Estimates, from a fitted model

For each compound: ML-estimated bulk modulus B [GPa]; ML-estimated melting temperature [kelvin]; ML-estimated Debye temperature [kelvin]; ML-estimated elastic modulus E [GPa]; ML-estimated modulus of rigidity [GPa]
Mn0.1Zn0.9HfN2 is 190, 2106, 410, 240, 90
ScGaO3 is 200, 2205, 610, 240, 90
Ca2FeClO6 is 75, 1164, 400, 80, 32
KBiTe2 is 28, 1030, 170, 40, 16
ZrPtGd is 100, 1838, 200, 90, 36
antimony pentafluoride is 14, 374, 230, 34, 14
Fe0.95Mn0.045Mg0.005Cu0.0001CO3 is 120, 1207, 510, 110, 44
Tm2Zr2O7 is 170, 2527, 510, 240, 90
Mg0.8In0.2Co2C is 170, 1424, 460, 210, 80
Ba3Mo4NiO16 is 61, 1495, 320, 77, 30
BaKF3 is 40, 1324, 280, 49, 19
Dy7Cl3 is 49, 1495, 200, 63, 24
Fe0.8Ga0.2 is 140, 1487, 390, 170, 65
Al0.4Ga0.6 is 67, 479, 310, 77, 29
CaNiPF is 90, 1428, 390, 110, 43
SrEuClO2 is 71, 1828, 300, 90, 36
AlS is 32, 1374, 320, 53, 21
Ce0.97Gd0.03O2 is 210, 2850, 450, 220, 80
MgNiRh is 140, 1400, 360, 160, 57
TbFe4As12 is 120, 1367, 410, 200, 90
ZrBe12 [I4/mmm] is 120, 1973, 970, 300, 140
barium thioaluminate is 38, 1621, 290, 53, 21
In0.539Nb3Se0.02Te3.98 is 74, 1638, 210, 90, 35
NiN2 is 210, 1238, 630, 310, 130
HfBTbO5 is 170, 2073, 460, 200, 78
Sr3Ta2CoO9 is 160, 2177, 420, 190, 76
Zr3GeC2 is 180, 2665, 560, 280, 120
In2Mo2C is 120, 1497, 330, 180, 72
MgSe0.95S0.05 is 64, 1776, 370, 100, 42
Bi2Se3Br6 is 16, 526, 120, 20, 7.8
Eu3ZrSe3S2 is 57, 1828, 240, 77, 31
Lu6Tc2Hf3O22 is 160, 1940, 380, 170, 67